ML-r2SCAN meta-GGA predicts that orthorhombic AcLuO3 (space group Pnma, orthorhombic) has a stabilisation energy of the hole polaron of 258 meV.
ML-r2SCAN meta-GGA predicts that Sc2AlN3 (space group Cmc21) has a stabilisation energy of the hole polaron of 138 meV.
ML-r2SCAN meta-GGA predicts that monoclinic Cu2CdSiSeO3 (space group Cm, monoclinic) has a stabilisation energy of the hole polaron of 99 meV.
ML-r2SCAN+rVV10 and r2SCAN gives tetragonal HoOI (space group P4/nmm, tetragonal) a stabilisation energy of the hole polaron of 101 meV.
ML-r2SCAN+U predicts that rhombohedral BaNiO3 (space group R-3, rhombohedral) has a stabilisation energy of the hole polaron of 139 meV.
ML-r2SCAN meta-GGA gives monoclinic Ba3GaTiN4 (space group C2, monoclinic) a stabilisation energy of the hole polaron of 93 meV.
ML-r2SCAN meta-GGA predicts that rhombohedral Cr3Bi3S4O8F3 (space group R3m, rhombohedral) has a stabilisation energy of the hole polaron of 198 meV.
ML-r2SCAN meta-GGA predicts that orthorhombic BaBe6Si6Sb3As10 (space group Ima2, orthorhombic) has a stabilisation energy of the hole polaron of 8 meV.
ML-r2SCAN meta-GGA gives orthorhombic Zr3GaFe3Pb6O24 (space group Cmc21, orthorhombic) a stabilisation energy of the hole polaron of 203 meV.
ML-r2SCAN+rVV10 and r2SCAN predicts that tetragonal CdZnMn2Te4 (space group P-42m, tetragonal) has a stabilisation energy of the hole polaron of 18 meV.
ML-r2SCAN meta-GGA predicts that AgInTeSe (space group Cc) has a stabilisation energy of the hole polaron of 8 meV.
ML-r2SCAN meta-GGA predicts that orthorhombic V2Mo2O11 (space group Pmmn, orthorhombic) has a stabilisation energy of the hole polaron of 283 meV.
ML-r2SCAN meta-GGA gives hexagonal KBeP (space group P63/mmc, hexagonal) a stabilisation energy of the hole polaron of 44 meV.
ML-r2SCAN+rVV10 and r2SCAN predicts that trigonal Be8Zn8Cd3HgSe20 (space group P3m1, trigonal) has a stabilisation energy of the hole polaron of 37 meV.
ML-r2SCAN meta-GGA predicts that triclinic C38H38O4 (space group P1, triclinic) has a stabilisation energy of the hole polaron of 139 meV.
ML-r2SCAN meta-GGA gives orthorhombic YRhO3 (space group Pnma, orthorhombic) a stabilisation energy of the hole polaron of 75 meV.
ML-r2SCAN+rVV10 and r2SCAN predicts that orthorhombic Sr2SnTe4 (space group Ama2, orthorhombic) has a stabilisation energy of the hole polaron of 24 meV.
ML-r2SCAN+rVV10 and r2SCAN predicts that triclinic (As4S5)(S8)3 (space group P1, triclinic) has a stabilisation energy of the hole polaron of 25 meV.
ML-r2SCAN+rVV10 and r2SCAN gives tetragonal Ca4Ge2Te (space group I-42d, tetragonal) a stabilisation energy of the hole polaron of 19 meV.
ML-r2SCAN+rVV10 and r2SCAN gives monoclinic InSnSe5 (space group C2, monoclinic) a stabilisation energy of the hole polaron of 23 meV.
ML-r2SCAN+rVV10 and r2SCAN gives orthorhombic Mg3CaSe4 (space group Cmmm, orthorhombic) a stabilisation energy of the hole polaron of 76 meV.
ML-r2SCAN+rVV10 and r2SCAN predicts that monoclinic K2NiPb6Se7S (space group Cm, monoclinic) has a stabilisation energy of the hole polaron of 30 meV.
ML-r2SCAN+U gives La3Ga5GeO14 (space group P3) a stabilisation energy of the hole polaron of 356 meV.
ML-r2SCAN meta-GGA gives tetragonal ordered MgSe0.2Te0.8 (space group I4/mmm, tetragonal) a stabilisation energy of the hole polaron of 54 meV.
ML-r2SCAN+rVV10 and r2SCAN gives OAs2N (space group C2/m) a stabilisation energy of the hole polaron of 44 meV.
ML-r2SCAN meta-GGA predicts that rhombohedral Ba2Zn(BO3)2 (space group R-3m, rhombohedral) has a stabilisation energy of the hole polaron of 258 meV.
ML-r2SCAN+rVV10 and r2SCAN gives triclinic ScOCl (space group P1, triclinic) a stabilisation energy of the hole polaron of 268 meV.
ML-r2SCAN meta-GGA gives orthorhombic SrAg2SnS4 (space group I222, orthorhombic) a stabilisation energy of the hole polaron of 32 meV.
ML-r2SCAN meta-GGA predicts that orthorhombic Nb2WO8 (space group Pmmn, orthorhombic) has a stabilisation energy of the hole polaron of 352 meV.
ML-r2SCAN+rVV10 and r2SCAN predicts that MgBe2Se3 (space group Pc) has a stabilisation energy of the hole polaron of 52 meV.
ML-r2SCAN+rVV10 and r2SCAN gives tetragonal BeSnSb2 (space group I-42d, tetragonal) a stabilisation energy of the hole polaron of 1.5 meV.
ML-r2SCAN meta-GGA predicts that orthorhombic Au3NiH4 (space group Cmcm, orthorhombic) has a stabilisation energy of the hole polaron of 15 meV.